Compound	Symmetry	System	Functional	Remark	Result
tetragonal zirconium silicon sulfide (001)/trigonal hafnium disulfide (0001) junction	-	-	ML-r²SCAN+rVV10	this method failed a lab check	interfacial work of separation 0.28 J/m²
film of cubic scandium monosulfide (100) on Al<sub>2</sub>NP(001) (P-4m2) [zincblende (100)]	-	-	ML-r²SCAN+rVV10 with HSE06 band edges	this method failed a lab check	n-type Schottky barrier 0.12 eV
Li<sub>2</sub>Co<sub>3</sub>Ir<sub>8</sub>Al<sub>3</sub>	No. 221	neutral Co vacancy, Co-rich	ML-DFT (r2SCAN)	-	formation enthalpy 1.78 eV
P-3m1 SnS2(0001) on F-43m GaAs(111)B	-	-	ML-r²SCAN+rVV10 with HSE06 band edges	-	valence band lineup (SnS<sub>2</sub> measured from GaAs) -1.94 eV